Properties predicted by machine learning for materials that may not exist (not calculations).

At the ML-r2SCAN with HSE06 band edges level, a film of Ti2Ga3 on AlN (000-1) (remark: this method failed a lab check) shows an electron barrier height of 2.4 eV.

According to ML-r2SCAN+rVV10, a (11-20) slab of GaScY (#189) has a work function of 3.2 eV.

According to ML-r2SCAN, InSr4Ba (#123) has an elastic shear modulus of 9 GPa.

At the ML-r2SCAN level, PbAgCe3S7 (#173) (at 300 kelvin) shows a κ_lat without phonon-isotope scattering of 1.0 W/m-K.